Estimated by a model fitted to DFT

Hf0.5Zr0.5O2 in hafnia's polar orthorhombic form, with Hf and Zr in alternate (001) planes, nearest-neighbor pair of indium substituting for hafnium and substitutional boron on the hafnium sublattice / estimated HSE06 (remark: shallow levels aren't counted) / transition level for 0/-2 relative to the VBM 1.39 eV
HfO2 (space group Pca21), As_i in the 0 charge state, polar orthorhombic / ML-estimated r2SCAN / migration barrier 1.08 eV
cubic GaAs, Ta substituting for Ga and Cu on the Ga sublattice side by side / ML-estimated HSE06 / binding energy of the complex formed via Cu_Ga(-2) + Ta_Ga(+1) → Cu_Ga–Ta_Ga(-1) 0.66 eV
CdTe (space group F-43m), Be_Cd–V_Cd complex with charge -2, zinc-blende / surrogate r2SCAN / migration barrier 1.59 eV
Cu2O (space group Pn-3m), ruthenium migration by the interstitial mechanism, cuprite, charge 0 / ML-HSE06 / migration enthalpy 0.77 eV
monoclinic ZrO2, 1NN complex of K on the Zr sublattice with the Ag_Zr substitutional defect / ML-HSE06 / binding energy (positive if they attract) (Ag_Zr(-1) + K_Zr(-1) → Ag_Zr–K_Zr(-2)) 1.29 eV
rutile TiO2, nearest-neighbor pair of a vacancy on the O site and Sc substituting for Ti / ML-predicted HSE06 / binding energy (positive if they attract) (Sc_Ti(-1) + v_O(+1) → Sc_Ti–v_O(0)) -0.03 eV
β-Ga2O3, C on Ga's site next to Ge on Ga's site / ML-estimated HSE06 (remark: shallow levels aren't counted) / transition level above valence band (+2/0) 3.93 eV
α-quartz SiO2 (space group P3221), substitutional C on the Si site paired with the Be_i defect at nearest-neighbour distance / ML-HSE06 (remark: shallow levels aren't counted) / CBM-referenced depth of ε(0/-2) 0.47 eV
zinc-blende SiGe, oxygen replacing silicon paired with vanadium replacing silicon, an ordered alloy / surrogate HSE06 (remark: shallow levels aren't counted) / (1-/2-) double acceptor level above the valence band 1.09 eV
bixbyite In2O3, S_O substitutional defect immediately neighbouring Zn at a site normally held by In / surrogate HSE06 / binding energy (positive if they attract) (S_O(+4) + Zn_In(-1) → S_O–Zn_In(+3)) 2.93 eV
GaSb (space group F-43m), diffusing Sc interstitials, q = +1, zinc-blende / estimated r2SCAN / rate-limiting migration barrier 1.18 eV
zinc-blende ZnS, Se on the S sublattice next to Lu on the Zn sublattice / ML-estimated HSE06 / Fermi-level-dependent binding energy at mid-gap 0.07 eV
bixbyite Y2O3, Ga on Y's site next to interstitial N / estimated HSE06 / binding energy (positive if they attract) (between neutral defects) 0.85 eV
germanium, complex of one Na atom in an interstitial position and a single Pt atom replacing Ge at nearest-neighbour separation / ML-predicted HSE06 / association energy for Pt_Ge(-2) + Na_i(+1) → Pt_Ge–Na_i(-1) 0.71 eV
Si2N2O (space group Cmc21), Ga-on-O substitution in the first coordination shell of Cu at an interstitial site / ML-estimated HSE06 / binding energy associated with Ga_O(-3) + Cu_i(-1) → Ga_O–Cu_i(-4) 0.06 eV
wurtzite ZnO (space group P63mc), indium on the zinc site next to a N_i interstitial / estimated HSE06 / binding energy, neutral complex from neutral partners 1.51 eV
zircon-type HfSiO4, Sr on the Si site next to substitutional W on the Hf sublattice / ML-HSE06 / binding energy (positive if they attract) (Sr_Si(-1) + W_Hf(+2) → Sr_Si–W_Hf(+1)) 1.57 eV
rock-salt MgO, Zn_Mg-Cu_i pair / ML-estimated HSE06 / charge-conserving binding energy for Zn_Mg(+1) + Cu_i(+2) → Zn_Mg–Cu_i(+3) -0.25 eV
rutile SnO2 (space group P42/mnm), complex of substitutional titanium on the tin sublattice and a missing oxygen atom / ML-estimated HSE06 / energy released by the reaction Ti_Sn(0) + v_O(0) → Ti_Sn–v_O(0) 0.01 eV
2H-MoS2 (space group P63/mmc), Na_Mo-P_S complex / ML-estimated HSE06 / reaction energy gain for Na_Mo(-2) + P_S(-1) → Na_Mo–P_S(-3) -0.41 eV
rutile GeO2, F substituting for O directly beside a single K atom replacing Ge / ML-HSE06 / binding energy associated with F_O(+1) + K_Ge(-2) → F_O–K_Ge(-1) 1.92 eV
hexagonal La2O3, Al substituting for La paired with Nb on the La site / estimated HSE06 (remark: shallow levels aren't counted) / location of ε(+3/+2) above the valence band edge 0.41 eV
4H-SiC, Be replacing a Si atom next to a Se_Si substitution / surrogate HSE06 (remark: shallow levels aren't counted) / position of the 0/-1 level above the VBM 2.8 eV
diamond, Fe_C-V_C pair carrying total charge 0 / ML-r2SCAN / kinetic barrier to long-range diffusion 7.83 eV
wurtzite AlN, vacancy on the Al sublattice in the first coordination shell of one I atom in place of a host N atom / estimated HSE06 / association energy for I_N(+2) + v_Al(-3) → I_N–v_Al(-1) 4.93 eV
alpha-Al2O3 (space group R-3c), C in place of one O atom paired with a N interstitial / ML-predicted HSE06 / binding energy (positive if they attract) (C_O(-2) + N_i(-1) → C_O–N_i(-3)) -0.17 eV
zinc-blende GaP, nearest-neighbor pair of a Cu_i interstitial and a V_Ga vacancy / ML-predicted HSE06 / binding energy for all-neutral constituents 3.11 eV
wurtzite GaN, extra N atom between lattice sites and the C interstitial on neighbouring sites / ML-predicted HSE06 (remark: shallow levels aren't counted) / 0/-1 level relative to the VBM 2.83 eV
zircon-type ZrSiO4, Ba on Si's site next to interstitial Fe / surrogate HSE06 / charge-neutral pair binding energy 4.4 eV
silicon, W on interstitial sites, q = +2 / ML-estimated r2SCAN / energy barrier for diffusion (excluding formation) 1.62 eV
fluorite CaF2, Sr_Ca-W_Ca pair / ML-predicted HSE06 / binding energy, neutral complex from neutral partners 0.18 eV